# Surrogate-model predictions for real and hypothetical materials (not calculations)

At the ML-DFT-r2SCAN level, tetragonal Tb<sub>6</sub>Fe<sub>9</sub>Cu<sub>10</sub>Si<sub>5</sub> (212) [P4/mnc, no. 128] shows a γ<sub>surf</sub> of 1.71 J m-2.
At the ML-DFT-PBEsol level, Mg5Si5Ag8GeBi [Cmm2] shows an incompressibility of 81 GPa.
At the ML-r2SCAN+rVV10 level, monoclinic C<sub>13</sub>H<sub>14</sub>Cl<sub>2</sub>N<sub>4</sub>OCo [P2/c, no. 13] shows a modulus of rigidity (G) of 6.8 GPa.
At the ML-DFT-HSE06 level, Li<sub>Ba</sub> in tetragonal Cu<sub>2</sub>BaSnTe<sub>4</sub> [I-42m, no. 121] (remark: further charges may be stable) shows an ε(1-/0) − E<sub>v</sub> of 0.03 eV.
According to ML-r2SCAN+rVV10, orthorhombic In<sub>2</sub>Ge<sub>13</sub>Te<sub>12</sub>S<sub>3</sub> (101) [Immm, no. 71] has a γ<sub>surf</sub> of 0.32 J m-2.
According to ML-r2SCAN+rVV10, amorphous Hf<sub>66</sub>Se<sub>26</sub>S<sub>8</sub> (remark: a learned potential made the glass) has a density ρ of 11.77 g/cm³.
At the ML-DFT-r2SCAN level, Ba3Ca8Y6Cu3Au3 [P4/mmm] shows a modulus of rigidity (G) of 14.2 GPa.
At the ML-DFT-HSE06 level, ErCu3O2(SO3)2Cl [P-6] shows a high-frequency dielectric constant ε<sub>∞</sub> of 3.50.
According to ML-DFT-r2SCAN, rhombohedral Tl<sub>3</sub>Y<sub>3</sub>NpS<sub>8</sub> [R-3m, no. 166] has a static ε<sub>r</sub> of 19.4.
According to ML-DFT-r2SCAN, the a-SiO<sub>2</sub>/a-HfO<sub>2</sub> interface with Be–Mg oxide interlayer (cation ratio 50:50, total cation dose 10.9×10¹⁴ cm⁻²) (remark: a learned potential made the glass; this method failed a lab check; the HfO2 is largely crystalline) has a ΔVt of -0.148 V.
At the ML-r2SCAN+rVV10 with HSE06 band edges level, the SrAgP(10-10)/CaPdF<sub>6</sub>(01-12) heterointerface shows a hole barrier from SrAgP into CaPdF<sub>6</sub> of 3.70 eV.
According to ML-r2SCAN+rVV10, a ZrSiTe contact to ZrS<sub>3</sub> monolayer has an ideal work of separation (unrelaxed) of 0.28 J m-2.
At the ML-r2SCAN+rVV10 level, Ta6TeSe2 [C2/m] shows an E<sub>f</sub> of -0.40 eV/atom.
According to ML-DFT-r2SCAN, orthorhombic Ni<sub>3</sub>Rh<sub>5</sub> [Cmmm, no. 65] has an α<sub>V</sub>/3 at room temperature of 10.4 ×10⁻⁶ K⁻¹.
According to ML-DFT-r2SCAN, hexagonal Sr<sub>2</sub>ZnGe<sub>3</sub> [P6<sub>3</sub>/mmc, no. 194] has an incompressibility of 52 GPa.
According to ML-DFT-r2SCAN, trigonal InSiO<sub>3</sub> (10-11) [P-31m, no. 162] has an ionization potential (IP) of 6.90 eV.
At the ML-DFT-r2SCAN level, rhombohedral Tl<sub>2</sub>CuZnBiTe<sub>4</sub> [R3m, no. 160] (temperature: 300) shows an average LTC at room temperature excluding isotope scattering, from r2SCAN Boltzmann transport calculations of 0.46 W/mK.
At the ML-r2SCAN+rVV10 level, orthorhombic Rb<sub>4</sub>BrClF<sub>2</sub> [Imma, no. 74] shows a modulus of rigidity (G) of 9.5 GPa.
At the ML-DFT-HSE06 level, cubic Mn<sub>3</sub>Fe<sub>9</sub>Cu<sub>8</sub>Ni<sub>4</sub>O<sub>32</sub> [P4<sub>3</sub>32, no. 212] shows a predicted E<sub>gap</sub> of 1.58 eV.
According to ML-DFT-r2SCAN, trigonal ordered Sc<sub>3</sub>Sn<sub>0.25</sub>Ge<sub>0.75</sub>Ir<sub>2</sub> [P3m1, no. 156] has a plasma energy of 2.27 eV.
At the ML-r2SCAN+rVV10 level, triclinic C<sub>17</sub>H<sub>14</sub>N<sub>2</sub>O<sub>4</sub> [P-1, no. 2] shows a modulus of rigidity (G) of 5.7 GPa.
At the ML-DFT-HSE06 level, Zr<sub>Y</sub> in tetragonal Y<sub>4</sub>Sn<sub>2</sub>O<sub>7</sub>S<sub>3</sub> [I4<sub>1</sub>/amd, no. 141] (remark: further charges may be stable) shows an ε(0/1+) − E<sub>v</sub> of 2.41 eV.
At the ML-r2SCAN+rVV10 with HSE06 band edges level, a HfSiS contact to MoSe<sub>2</sub> monolayer (remark: this method failed a lab check) shows a Schottky barrier height for electrons of 0.98 eV.
At the ML-r2SCAN with hybrid band edges level, amorphous Ho1O0.91N0.39 on Ga2AsP (remark: a learned potential made the glass; this method failed a lab check; 4f levels left out) shows a conduction band offset (Ho<sub>1</sub>O<sub>0.91</sub>N<sub>0.39</sub> relative to Ga<sub>2</sub>AsP) of 0.84 eV.